A fitted model's guesses (not calculations).

At the ML-hybrid DFT (HSE06) level, Al incorporated on the Be sublattice in Be<sub>5</sub>Zn<sub>7</sub>P<sub>8</sub> [P-4m2, #115] (remark: further charges may be stable) shows a transition level above valence band (+1/0) of 1.40 eV.
According to ML-r²SCAN with HSE06 band edges, a F-site vacancy in K<sub>2</sub>LiSc<sub>2</sub>PtF<sub>13</sub> [Pmm2, #25] (remark: further charges may be stable) has a transition level above valence band (+1/0) of 2.01 eV.
At the ML-r²SCAN with HSE06 band edges level, a vanadium-on-Al antisite in aluminium orthovanadate [P2/c, #13] (remark: further charges may be stable) shows a transition level above valence band (+1/0) of 2.14 eV.
According to ML-DFT (r2SCAN), N vacancy in CaP2N4 [P21] (remark: further charges may be stable) has a transition level above valence band (+1/0) of 2.65 eV.
At the ML-hybrid DFT (HSE06) level, a Si-on-Ga antisite in MnGa<sub>2</sub>SiN<sub>4</sub> [I-42m, #121] (remark: further charges may be stable) shows a transition level above valence band (+1/0) of 3.34 eV.
According to ML-DD-RSH-CAM, a Pa-site vacancy in Sr<sub>2</sub>PaP<sub>3</sub> [Immm, #71] (remark: further charges may be stable) has a transition level above valence band (+1/0) of 0.78 eV.
At the ML-r²SCAN with HSE06 band edges level, P incorporated on the N sublattice in Al<sub>4</sub>SiCN<sub>4</sub> [R3m, #160] (remark: further charges may be stable) shows a transition level above valence band (+1/0) of 0.87 eV.
At the ML-r²SCAN with HSE06 band edges level, Ga incorporated on the Zn sublattice in Zn<sub>2</sub>SnSiP<sub>4</sub> [I-4, #82] (remark: further charges may be stable) shows a transition level above valence band (+1/0) of 1.92 eV.
According to ML-hybrid DFT (HSE06), Sm incorporated on the Sr sublattice in Sr<sub>7</sub>GeN<sub>6</sub> [Pbcn, #60] (remark: further charges may be stable; 4f levels left out) has a transition level above valence band (+1/0) of 2.19 eV.
According to ML-r²SCAN with HSE06 band edges, an O interstitial in Y<sub>3</sub>ScO<sub>6</sub> [R-3, #148] (remark: further charges may be stable) has a transition level above valence band (+1/0) of 0.83 eV.
According to ML-hybrid DFT (HSE06), Ba incorporated on the H sublattice in ghiaraite (CaCl<sub>2</sub>·4H<sub>2</sub>O) (remark: further charges may be stable) has a transition level above valence band (+1/0) of 4.58 eV.
According to ML-DD-RSH-CAM, Mg incorporated on the Tl sublattice in Tl(HSeO<sub>3</sub>)(SeO<sub>3</sub>) [Cc, #9] (remark: further charges may be stable) has a transition level above valence band (+1/0) of 3.74 eV.
According to ML-hybrid DFT (HSE06), a Zn interstitial in ZnSiAsP [I2<sub>1</sub>2<sub>1</sub>2<sub>1</sub>, #24] (remark: further charges may be stable) has a transition level above valence band (+1/0) of 1.39 eV.
According to ML-hybrid DFT (HSE06), Br incorporated on the Se sublattice in Ag<sub>3</sub>NbSe<sub>2</sub>S<sub>2</sub> [Cmm2, #35] (remark: further charges may be stable) has a transition level above valence band (+1/0) of 1.20 eV.
At the ML-hybrid DFT (HSE06) level, Pm incorporated on the Cu sublattice in Cu<sub>2</sub>ZnSiTeS<sub>3</sub> [Cm, #8] (remark: further charges may be stable; 4f levels left out) shows a transition level above valence band (+1/0) of 1.33 eV.
According to ML-DD-RSH-CAM, W incorporated on the Nb sublattice in CuNbS<sub>3</sub> [Pnma, #62] (remark: further charges may be stable) has a transition level above valence band (+1/0) of 0.55 eV.
According to ML-DD-RSH-CAM, an O-site vacancy in BaGe(PO<sub>4</sub>)<sub>2</sub> [C2/m, #12] (remark: further charges may be stable) has a transition level above valence band (+1/0) of 4.41 eV.
According to ML-r²SCAN with HSE06 band edges, Ge on Ag's site in AgGeAsSe2S2 [R3m] (remark: further charges may be stable) has a transition level above valence band (+1/0) of 0.70 eV.
According to ML-r²SCAN with HSE06 band edges, C incorporated on the O sublattice in neodymium oxide chloride [P4/nmm, #129] (remark: further charges may be stable; 4f levels left out) has a transition level above valence band (+1/0) of 3.26 eV.
At the ML-r²SCAN with HSE06 band edges level, Hf on N's site in Ca2Fe2TaN5 [C2] (remark: further charges may be stable) shows a transition level above valence band (+1/0) of 1.46 eV.
According to ML-hybrid DFT (HSE06), S on Hg's site in MgHg2S3 [Imm2] (remark: further charges may be stable) has a transition level above valence band (+1/0) of 0.71 eV.
At the ML-DD-RSH-CAM level, P incorporated on the Si sublattice in Li<sub>4</sub>Ni<sub>2</sub>ZnSi<sub>2</sub>N<sub>6</sub> [C2/m, #12] (remark: further charges may be stable) shows a transition level above valence band (+1/0) of 2.69 eV.
At the ML-r²SCAN with HSE06 band edges level, a S-on-Zn antisite in HgZn<sub>3</sub>S<sub>4</sub> [P-43m, #215] (remark: further charges may be stable) shows a transition level above valence band (+1/0) of 0.74 eV.
At the ML-r²SCAN with HSE06 band edges level, Np incorporated on the Ba sublattice in Ba<sub>2</sub>VN<sub>3</sub> [Cmce, #64] (remark: further charges may be stable) shows a transition level above valence band (+1/0) of 2.10 eV.
At the ML-r²SCAN with HSE06 band edges level, interstitial H in Sr2CaMoO6 [P21/c] (remark: further charges may be stable) shows a transition level above valence band (+1/0) of 3.18 eV.
At the ML-hybrid DFT (HSE06) level, Cl incorporated on the O sublattice in sodium zinc orthophosphate [P2<sub>1</sub>/c, #14] (remark: further charges may be stable) shows a transition level above valence band (+1/0) of 4.12 eV.
According to ML-hybrid DFT (HSE06), an O-site vacancy in LaPaO<sub>4</sub> [Fd-3m, #227] (remark: further charges may be stable) has a transition level above valence band (+1/0) of 4.06 eV.
According to ML-r²SCAN+rVV10 with HSE06 band edges, C incorporated on the P sublattice in K<sub>5</sub>AuP<sub>2</sub> [P6<sub>3</sub>/mmc, #194] (remark: further charges may be stable) has a transition level above valence band (+1/0) of 0.60 eV.
According to ML-hybrid DFT (HSE06), Al incorporated on the Be sublattice in Sc<sub>2</sub>Be<sub>2</sub>C<sub>2</sub>S [R-3m, #166] (remark: further charges may be stable) has a transition level above valence band (+1/0) of 0.90 eV.
According to ML-hybrid DFT (HSE06), a gadolinium-on-calcium substitution in ordered Ba0.5Ca0.5O [Pnma, #62] (remark: further charges may be stable; 4f levels left out) has a transition level above valence band (+1/0) of 4.26 eV.
According to ML-r²SCAN with HSE06 band edges, Pt incorporated on the Zn sublattice in Zn<sub>7</sub>NiO<sub>8</sub> [Cm, #8] (remark: further charges may be stable) has a transition level above valence band (+1/0) of 1.25 eV.
At the ML-r²SCAN with HSE06 band edges level, a Na interstitial in Na<sub>2</sub>SiSe<sub>3</sub> [P2<sub>1</sub>/c, #14] (remark: further charges may be stable) shows a transition level above valence band (+1/0) of 2.78 eV.